Crystal, Symmetry, Case, Functional, Remark, Result
"amorphous HfCH (atomic ratio Hf:C:H = 62:21:17, 2.467 g/cc)", -, -, ML-r²SCAN+rVV10, a learned potential made the glass, Young's modulus 155 GPa
SrCs2O2, "R-3m, no. 166", -, ML-r²SCAN+rVV10, -, bulk modulus 26.4 GPa
PtGe2(010) [Pnnm] with a CaTiO3(010) [Pnma] overlayer, -, -, ML-r²SCAN+rVV10, this method failed a lab check, work of separation 1.09 J/m²
Mg7H4RuO2S, C2/c, -, ML-r²SCAN+rVV10, -, hole mass 2.38 m_e
Sm18Ge4P17, "R-3m, no. 166", -, ML-DFT-r2SCAN, -, bulk modulus 83 GPa
Ga2O3(01-12) [R-3c] with a Ti2InN(0001) [P63/mmc] overlayer, -, -, ML-r²SCAN+rVV10, this method failed a lab check, work of separation 3.66 J/m²
FeMn3C16, "P2/m, no. 10", -, ML-DFT-r2SCAN, -, bulk modulus 190 GPa
Pd2CuPt, P4/mmm, -, ML-DFT-HSE06, -, estimated band gap 0.00 eV
a-SiO2/a-HfO2 (oxide layer: 50% Eu + 50% In), -, -, ML-DFT-r2SCAN, a learned potential made the glass; this method failed a lab check; the HfO2 is largely crystalline, threshold shift -0.300 V
AgGe2MnSe4, I-42m, (110) surface, ML-DFT-r2SCAN, -, surface energy 0.22 J/m²
Sn2Ir2OsNi15, "R-3m, no. 166", (0001) surface plane, ML-DFT-r2SCAN, -, work function 4.86 eV
"SrTiO3/BaxSr1−xTiO3 (x = 0.5), strained to SrTiO3 (001)", -, -, an ML model of a dielectric-dependent hybrid + spin-orbit coupling, this method failed a lab check, hole barrier from the first layer into the second -0.03 eV
Ir3MnHf4, "I4/mmm, no. 139", -, ML-DFT-r2SCAN, -, energy of formation -0.80 eV per atom
AlIn2P3, "Imm2, no. 44", temperature: 300, ML-DFT-r2SCAN, -, mean lattice thermal conductivity with one isotope of each element at 300 K by the Boltzmann equation in r2SCAN 36 W/(m K)
AlNi7Zn2Ir4Co6, "C2/m, no. 12", (1 1 -1) surface plane, ML-DFT-PBEsol, -, surface energy 2.58 J/m²
SrCN2(11-20) [R-3m]/Li2S(111) [Fm-3m], -, -, ML-r²SCAN+rVV10 with HSE06 band edges, -, valence offset (film less substrate) -0.03 eV
Cu18Mn11Nd4SrP17, "P-3m1, no. 164", -, ML-DFT-HSE06, 4f levels left out, estimated band gap 0.00 eV
TaPt2 on GaP(001), -, -, ML-DFT-r2SCAN, -, interface energy 1.13 J/m²
CaMg2N2(0001) [P-3m1] with an IrGe4(0001) [P3121] overlayer, -, -, ML-r²SCAN+rVV10, this method failed a lab check, work of separation 1.50 J/m²
amorphous MoNi (atomic ratio Mo:Ni = 55:45), -, -, ML-DFT-r2SCAN, a learned potential made the glass; the modulus is about 15% above a fully relaxed glass's, Young's modulus 163 GPa
amorphous SiO2/HfO2 stack with an oxide layer whose cations are 50% cerium and 50% niobium at a combined areal density of 3.6×10¹⁴ cm⁻², -, -, ML-DFT-r2SCAN, a learned potential made the glass; this method failed a lab check; the HfO2 is largely crystalline, threshold shift -0.437 V
Rh2Co3Cs15O20, "P21, no. 4", -, ML-r²SCAN+U and HSE06, -, electronic permittivity 3.63
S3O5, "P-1, no. 2", -, ML-DFT-r2SCAN, -, estimated band gap 2.32 eV
1L-h-BN in contact with Ni(111), -, -, ML-r²SCAN+rVV10, -, unrelaxed work of separation 0.79 J/m²